Estimates from a network trained on simulations for known or invented materials (not first-principles results).

NbN(10-10) (P-6m2)/InF3(0001) (R-3c) interface by ML-r2SCAN+rVV10 -> closest atomic contact across the interface 2.1 Å
CuBr(110) (F-43m)/NaInSe2(10-14) (R-3m) interface by ML-r2SCAN+rVV10 -> closest atomic contact across the interface 2.3 Å
MgF2(100) (P42/mnm)/AlSb(110) (F-43m) interface by ML-r2SCAN+rVV10 -> closest atomic contact across the interface 1.8 Å
NdOCl(001) (P4/nmm)/TlI(010) (Cmcm) interface by ML-r2SCAN+rVV10 -> closest atomic contact across the interface 3.3 Å
InTaO4(110) (P2/c)/CoSn2(110) (I4/mcm) interface by ML-r2SCAN+rVV10 -> closest atomic contact across the interface 2.1 Å
NaInSe2(10-14) (R-3m)/Sr2ZnN2(110) (I4/mmm) interface by ML-r2SCAN+rVV10 -> closest atomic contact across the interface 2.3 Å
Au(111) (Fm-3m)/HfW2(100) (Fd-3m) interface by ML-r2SCAN+rVV10 -> closest atomic contact across the interface 2.7 Å
NiSb2(101) (Pnnm)/PbS(100) (Fm-3m) interface by ML-r2SCAN+rVV10 -> closest atomic contact across the interface 2.8 Å